Estimated by a model fitted to DFT

Crystal & Symmetry & Case & Theory & Migration barrier [eV] \\
\hline
SiC & P63mc & Hf migration by the vacancy mechanism, 4H, on C's site, paired with a vacancy of C, charge 0 & ML-predicted DFT (r2SCAN) & 4.96 \\